1. In₀.₁₈₇₅Ga₀.₈₁₂₅As₀.₁₈₇₅P₀.₈₁₂₅/GaPSb (Sb fraction 0.4375) heterostructure (substrate: GaAs(110)): ML-HSE06 + spin-orbit coupling (remark: this method failed a lab check) conduction band step from In₀.₁₈₇₅Ga₀.₈₁₂₅As₀.₁₈₇₅P₀.₈₁₂₅ to GaP₀.₅₆₂₅Sb₀.₄₃₇₅ 0.0 eV
2. In0.3125Al0.6875As0.6875Sb0.3125/Al0.9375Ga0.0625As0.1875Sb0.8125 on In0.375Al0.625As(001): ML-HSE06 + spin-orbit coupling (remark: this method failed a lab check) conduction band step from In₀.₃₁₂₅Al₀.₆₈₇₅As₀.₆₈₇₅Sb₀.₃₁₂₅ to Al₀.₉₃₇₅Ga₀.₀₆₂₅As₀.₁₈₇₅Sb₀.₈₁₂₅ -0.1 eV
3. Zn₀.₇₅Mg₀.₂₅S₀.₅Se₀.₅/AlGaAs (Al fraction 0.125) heterostructure (substrate: GaAs(001)): ML-HSE06 + spin-orbit coupling (remark: this method failed a lab check) conduction band step from Zn₀.₇₅Mg₀.₂₅S₀.₅Se₀.₅ to Al₀.₁₂₅Ga₀.₈₇₅As -0.1 eV
4. InGaP (In fraction 0.5)/AlGaAs (Al fraction 0.9375) heterostructure (substrate: AlAs₀.₈₇₅P₀.₁₂₅(001)): ML-HSE06 + spin-orbit coupling (remark: this method failed a lab check) conduction band step from In₀.₅Ga₀.₅P to Al₀.₉₃₇₅Ga₀.₀₆₂₅As 0.0 eV
5. InAs0.8125P0.1875/AlAs0.25Sb0.75 on InAs(110): ML-HSE06 + spin-orbit coupling (remark: this method failed a lab check) conduction band step from InAs₀.₈₁₂₅P₀.₁₈₇₅ to AlAs₀.₂₅Sb₀.₇₅ 1.3 eV
6. MgTe/HgCdTe (Hg fraction 0.6875) heterostructure (substrate: CdTe(001)): ML-HSE06 + spin-orbit coupling (remark: this method failed a lab check) conduction band step from MgTe to Hg₀.₆₈₇₅Cd₀.₃₁₂₅Te -1.6 eV
7. MgSSe (Se fraction 0.4375)/GaAsSb (Sb fraction 0.625) heterostructure (substrate: InP(001)): ML-HSE06 + spin-orbit coupling (remark: this method failed a lab check) conduction band step from MgS₀.₅₆₂₅Se₀.₄₃₇₅ to GaAs₀.₃₇₅Sb₀.₆₂₅ -0.5 eV
8. InP/In₀.₃₁₂₅Al₀.₆₈₇₅As₀.₈₁₂₅Sb₀.₁₈₇₅ heterostructure (substrate: InP(001)): ML-HSE06 + spin-orbit coupling (remark: this method failed a lab check) conduction band step from InP to In₀.₃₁₂₅Al₀.₆₈₇₅As₀.₈₁₂₅Sb₀.₁₈₇₅ 0.5 eV
9. InAlAs (In fraction 0.875)/GaAsSb (Sb fraction 0.75) heterostructure (substrate: ZnSe(001)): ML-HSE06 + spin-orbit coupling (remark: this method failed a lab check) conduction band step from In₀.₈₇₅Al₀.₁₂₅As to GaAs₀.₂₅Sb₀.₇₅ 0.6 eV
10. AlAsSb (Sb fraction 0.5)/InPSb (Sb fraction 0.1875) heterostructure (substrate: In₀.₉₃₇₅Al₀.₀₆₂₅As(001)): ML-HSE06 + spin-orbit coupling (remark: this method failed a lab check) conduction band step from AlAs₀.₅Sb₀.₅ to InP₀.₈₁₂₅Sb₀.₁₈₇₅ -0.7 eV
11. ZnS0.1875Te0.8125/Cd0.25Mg0.75S0.3125Se0.6875 on ZnTe(110): ML-HSE06 + spin-orbit coupling (remark: this method failed a lab check) conduction band step from ZnS₀.₁₈₇₅Te₀.₈₁₂₅ to Cd₀.₂₅Mg₀.₇₅S₀.₃₁₂₅Se₀.₆₈₇₅ -0.3 eV
12. GaAsP (P fraction 0.8125)/GaPSb (Sb fraction 0.5) heterostructure (substrate: GaAs(001)): ML-HSE06 + spin-orbit coupling (remark: this method failed a lab check) conduction band step from GaAs₀.₁₈₇₅P₀.₈₁₂₅ to GaP₀.₅Sb₀.₅ 0.2 eV
13. ZnCdSe (Zn fraction 0.5)/GaSb heterostructure (substrate: GaP₀.₃₁₂₅Sb₀.₆₈₇₅(001)): ML-HSE06 + spin-orbit coupling (remark: this method failed a lab check) conduction band step from Zn₀.₅Cd₀.₅Se to GaSb 0.6 eV
14. Ge/SiGe (Ge fraction 0.59375) heterostructure (substrate: Si₀.₈₇₅Sn₀.₁₂₅(110)): ML-HSE06 + spin-orbit coupling (remark: this method failed a lab check) conduction band step from Ge to Si₀.₄₀₆₂₅Ge₀.₅₉₃₇₅ -0.1 eV
15. Al₀.₁₂₅Ga₀.₈₇₅As₀.₃₇₅Sb₀.₆₂₅/GeSn (Sn fraction 0.125) heterostructure (substrate: GaAs₀.₈₇₅Sb₀.₁₂₅(001)): ML-HSE06 + spin-orbit coupling (remark: this method failed a lab check) conduction band step from Al₀.₁₂₅Ga₀.₈₇₅As₀.₃₇₅Sb₀.₆₂₅ to Ge₀.₈₇₅Sn₀.₁₂₅ -0.4 eV
16. AlP/SiGe (Ge fraction 0.1875) heterostructure (substrate: Ge(110)): ML-HSE06 + spin-orbit coupling (remark: this method failed a lab check) conduction band step from AlP to Si₀.₈₁₂₅Ge₀.₁₈₇₅ -0.1 eV
17. AlAsP (P fraction 0.0625)/SiGe (Ge fraction 0.96875) heterostructure (substrate: GaAs(110)): ML-HSE06 + spin-orbit coupling (remark: this method failed a lab check) conduction band step from AlAs₀.₉₃₇₅P₀.₀₆₂₅ to Si₀.₀₃₁₂₅Ge₀.₉₆₈₇₅ 0.0 eV
18. In0.875Ga0.125As0.8125Sb0.1875/AlP0.3125Sb0.6875 on GaSb(001): ML-HSE06 + spin-orbit coupling (remark: this method failed a lab check) conduction band step from In₀.₈₇₅Ga₀.₁₂₅As₀.₈₁₂₅Sb₀.₁₈₇₅ to AlP₀.₃₁₂₅Sb₀.₆₈₇₅ 1.0 eV
19. Si₀.₈₁₂₅Ge₀.₀₆₂₅Sn₀.₁₂₅/SiGe (Ge fraction 0.8125) heterostructure (substrate: Si₀.₂₅Ge₀.₇₅(001)): ML-HSE06 + spin-orbit coupling (remark: this method failed a lab check) conduction band step from Si₀.₈₁₂₅Ge₀.₀₆₂₅Sn₀.₁₂₅ to Si₀.₁₈₇₅Ge₀.₈₁₂₅ 0.4 eV
20. GaAsP (P fraction 0.5)/InAlP (In fraction 0.25) heterostructure (substrate: GaAs(001)): ML-HSE06 + spin-orbit coupling (remark: this method failed a lab check) conduction band step from GaAs₀.₅P₀.₅ to In₀.₂₅Al₀.₇₅P -0.3 eV
21. GaSb/Hg0.0625Zn0.125Cd0.8125Se on GaSb(001): ML-HSE06 + spin-orbit coupling (remark: this method failed a lab check) conduction band step from GaSb to Hg₀.₀₆₂₅Zn₀.₁₂₅Cd₀.₈₁₂₅Se -0.6 eV
22. GaAs0.6875Sb0.3125/In0.375Al0.625As0.125Sb0.875 on InP(001): ML-HSE06 + spin-orbit coupling (remark: this method failed a lab check) conduction band step from GaAs₀.₆₈₇₅Sb₀.₃₁₂₅ to In₀.₃₇₅Al₀.₆₂₅As₀.₁₂₅Sb₀.₈₇₅ 0.6 eV
23. Al₀.₈₇₅Ga₀.₁₂₅As₀.₂₅Sb₀.₇₅/ZnTe heterostructure (substrate: GaSb(001)): ML-HSE06 + spin-orbit coupling (remark: this method failed a lab check) conduction band step from Al₀.₈₇₅Ga₀.₁₂₅As₀.₂₅Sb₀.₇₅ to ZnTe 0.2 eV
24. InGaAs (In fraction 0.3125)/In₀.₀₆₂₅Al₀.₃₇₅Ga₀.₅₆₂₅As heterostructure (substrate: GaSb(001)): ML-HSE06 + spin-orbit coupling (remark: this method failed a lab check) conduction band step from In₀.₃₁₂₅Ga₀.₆₈₇₅As to In₀.₀₆₂₅Al₀.₃₇₅Ga₀.₅₆₂₅As 0.5 eV
25. CdTe/Hg0.375Cd0.625S0.3125Te0.6875 on CdTe(110): ML-HSE06 + spin-orbit coupling (remark: this method failed a lab check) conduction band step from CdTe to Hg₀.₃₇₅Cd₀.₆₂₅S₀.₃₁₂₅Te₀.₆₈₇₅ -0.8 eV
26. Al₀.₅₆₂₅Ga₀.₄₃₇₅As₀.₈₇₅P₀.₁₂₅/InAlAs (In fraction 0.125) heterostructure (substrate: GaAs(001)): ML-HSE06 + spin-orbit coupling (remark: this method failed a lab check) conduction band step from Al₀.₅₆₂₅Ga₀.₄₃₇₅As₀.₈₇₅P₀.₁₂₅ to In₀.₁₂₅Al₀.₈₇₅As -0.1 eV
27. In0.8125Al0.1875As/Si on InP(001): ML-HSE06 + spin-orbit coupling (remark: this method failed a lab check) conduction band step from In₀.₈₁₂₅Al₀.₁₈₇₅As to Si -0.2 eV
28. AlSb/Al0.375Ga0.625Sb on GaSb(001): ML-HSE06 + spin-orbit coupling (remark: this method failed a lab check) conduction band step from AlSb to Al₀.₃₇₅Ga₀.₆₂₅Sb -0.1 eV
29. Al0.0625Ga0.9375As0.625P0.375/Hg0.1875Zn0.375Mg0.4375S0.4375Se0.5625 on GaAs(110): ML-HSE06 + spin-orbit coupling (remark: this method failed a lab check) conduction band step from Al₀.₀₆₂₅Ga₀.₉₃₇₅As₀.₆₂₅P₀.₃₇₅ to Hg₀.₁₈₇₅Zn₀.₃₇₅Mg₀.₄₃₇₅S₀.₄₃₇₅Se₀.₅₆₂₅ -0.4 eV
30. In₀.₃₁₂₅Al₀.₃₇₅Ga₀.₃₁₂₅Sb/GaAsSb (Sb fraction 0.5) heterostructure (substrate: GaSb(001)): ML-HSE06 + spin-orbit coupling (remark: this method failed a lab check) conduction band step from In₀.₃₁₂₅Al₀.₃₇₅Ga₀.₃₁₂₅Sb to GaAs₀.₅Sb₀.₅ -0.7 eV
31. Al0.3125Ga0.6875N/In0.125Al0.4375Ga0.4375N on GaN(0001): ML-HSE06 + spin-orbit coupling (remark: this method failed a lab check) conduction band step from Al₀.₃₁₂₅Ga₀.₆₈₇₅N to In₀.₁₂₅Al₀.₄₃₇₅Ga₀.₄₃₇₅N -0.2 eV
32. AlGaN (Al fraction 0.4375)/ZnO heterostructure (substrate: AlN(0001)): ML-HSE06 + spin-orbit coupling (remark: this method failed a lab check) conduction band step from Al₀.₄₃₇₅Ga₀.₅₆₂₅N to ZnO -1.0 eV